Neural-network predictions for real and hypothetical materials (not first-principles results)

Calculations on amorphous Mg53Al35Ta12 oxide with an ML model of a learned potential yield a ρ of 4.0 g/cc.
Calculations on Ca2Cu3SbO6 [R-3c] with ML-HSE06 yield a predicted electronic band gap of 2.7 eV.
Calculations on Ti4GaFe5SiGe [P1] with ML-r2SCAN yield a room-temperature resistivity of 91 μΩ-cm.
With ML-r2SCAN, we obtain for MoCrIr2 [Pmm2] a bulk modulus of 275 GPa.
Calculations on Sm2YSc3Cu2Se2S8 [P-3m1] with ML-r2SCAN (remark: 4f levels left out) yield a predicted electronic band gap of 1.1 eV.
Calculations on Na3Ca9Sn12Au8 [Cmcm] with ML-r2SCAN yield a room-temperature resistivity of 50 μΩ-cm.
Calculations on AgMg(110) on a NaTaO3(010) substrate with ML-r2SCAN+rVV10 with HSE06 band edges yield an electron Schottky barrier of 0.2 eV.
With ML-RPBE, we obtain for the (0001) surface of CaSc7Si8S24 [R3] a RPBE adsorption energy of COOH of 0.1 eV.
With ML-r2SCAN, we obtain for AlB [R-3m] a predicted electronic band gap of 0.0 eV.
With ML-r2SCAN, we obtain for the a-SiO2/a-HfO2 heterostructure with a ternary oxide interlayer of 50 cation% Lu and 50 cation% Ca (remark: a learned potential made the glass; this method failed a lab check; the HfO2 is largely crystalline) a V_th shift of -0.59 V.
With ML-r2SCAN with hybrid band edges, we obtain for a-Th0.9Mg0.1O1.9 on top of 4H-SiC (remark: a learned potential made the glass; this method failed a lab check) a conduction-edge offset (Th0.9Mg0.1O1.9 minus 4H-SiC) of 0.7 eV.
With an ML model of a dielectric-dependent hybrid + SOC, we obtain for KTa0.75Nb0.25O3/Ba0.5Ca0.5TiO3 on BiLuO3(001) (remark: this method failed a lab check) a valence band offset (KTa0.75Nb0.25O3 relative to Ba0.5Ca0.5TiO3) of -0.1 eV.
Calculations on Ru3Mg on amorphous SiO2 with ML-r2SCAN (remark: a learned potential made the glass) yield an unrelaxed work of separation of 1.4 J m⁻².
Calculations on the La–Sb antisite pair in LaSb3O9 [Pnma] (charge: 0) with ML-r2SCAN yield a formation energy of a pair of neighbouring anti-site defects of 4.3 eV.
Calculations on Ba2TiSe4 [I4/mmm] with ML-r2SCAN+rVV10 yield a shear modulus of 28 GPa.
Calculations on the a-Al2O3/crystalline TiZrN2 interface with ML-r2SCAN (remark: a learned potential made the glass) yield an unrelaxed work of separation of 1.6 J m⁻².
Calculations on the junction between KTaxNb1−xO3 (x = 0.5) and Ba0.5Sr0.5Zr0.75Hf0.25O3, (001) orientation, at the in-plane lattice constant of SrZr0.5Hf0.5O3 with an ML model of a dielectric-dependent hybrid + SOC (remark: this method failed a lab check) yield a conduction band offset (Ba0.5Sr0.5Zr0.75Hf0.25O3 relative to KTa0.5Nb0.5O3) of 2.0 eV.
Calculations on ordered FeGa0.25Al0.75 [Pmmm] with ML-r2SCAN yield an intraband plasma frequency of 2.6 eV.
With ML-r2SCAN with HSE06 band edges, we obtain for vanadium replacing In in CuInSiS4 [I-4] (under the most favorable growth conditions for the defect) (remark: further charges may be stable) a formation energy ΔE_f with the Fermi level at the center of the bandgap of 0.7 eV.
With ML-r2SCAN with HSE06 band edges, we obtain for TaNi2Ga deposited on AlN(0001) (remark: this method failed a lab check) an electron Schottky barrier of 2.3 eV.
With ML-r2SCAN+rVV10, we obtain for amorphous Ge23S42Se35 (remark: a learned potential made the glass) a Young's modulus E of 12 GPa.
With ML-r2SCAN, we obtain for Gd2Al3Si [R-3m] a predicted electronic band gap of 0.0 eV.
Calculations on LaSe deposited on ZnO(000-1) with ML-r2SCAN yield an interface energy E_int of -2.0 J m⁻².
With ML-r2SCAN, we obtain for a neutral Ba monovacancy (V_Ba) in BaAcOP [Cmcm] (Ba-rich) a formation energy E_f of 4.4 eV.
Calculations on the a-Al2O3/Au3Zr interface with ML-r2SCAN (remark: a learned potential made the glass) yield an unrelaxed work of separation of 1.4 J m⁻².
Calculations on Sr5Ca5In5Ga2Mo [Cm] with ML-r2SCAN yield an intraband plasma frequency of 1.7 eV.
Calculations on C3H10Mn2N2Se2 [Cmc2_1] with ML-r2SCAN+rVV10 yield a CBM effective mass of 4 m_e.
With ML-r2SCAN, we obtain for the a-HfSiO4/crystalline Nb3W interface (remark: a learned potential made the glass; this method failed a lab check) an effective metal work function of 4.1 eV.
Calculations on CuO2 [Pnma] with ML-r2SCAN, quasi-harmonic to first order yield a mean linear thermal expansion coefficient at room temperature from r2SCAN of 12 10⁻⁶/K.
With ML-r2SCAN with hybrid band edges, we obtain for a-Mg0.9Ti0.1O1.1 on top of GaN (remark: a learned potential made the glass; this method failed a lab check) a conduction-edge offset (Mg0.9Ti0.1O1.1 minus GaN) of 1.3 eV.
With ML-r2SCAN, we obtain for the (100) facet of KCoO2 [Pmn2_1] a surface energy per unit area of 0.5 J m⁻².
With ML-HSE06 + SOC, we obtain for the junction between InxGa1−xP (x = 0.25) and GaAs1−xPx (x = 0.75), (001) orientation, at the in-plane lattice constant of GaAs (remark: this method failed a lab check) a valence band offset (In0.25Ga0.75P relative to GaAs0.25P0.75) of -0.2 eV.